formula, symmetry, method, remark, result
tetragonal strontium hydride bromide (001)/orthorhombic calcium orthostannate (010) junction, -, ML-r2SCAN+rVV10, this method failed a lab check, work of separation 0.56 J/m²
ScGa3, Pm-3m, ML-r2SCAN, -, bulk modulus 84 GPa
P63/mmc Re(0001) on P4mm BaTiO3(110), -, ML-r2SCAN+rVV10 with HSE06 band edges, this method failed a lab check, electron barrier 0.02 eV
cubic boron arsenide (110)/titanium dioxide (101) (P42/mnm) junction, -, ML-r2SCAN+rVV10 with HSE06 band edges, -, valence offset (film less substrate) 2.78 eV
Hf2Si on BeTe(110), -, ML-r2SCAN with HSE06 band edges, this method failed a lab check, electron barrier 1.46 eV
C3H8N4S2, P21/c, ML-r2SCAN+rVV10, -, hole mass 5.9 m_e
H-terminated diamond(111) with a chromium monoboride overlayer, -, ML-r2SCAN, -, interface energy 2.49 J/m²
amorphous Sn27S51In22, -, ML-r2SCAN+rVV10, a learned potential made the glass, formation energy -0.46 eV/atom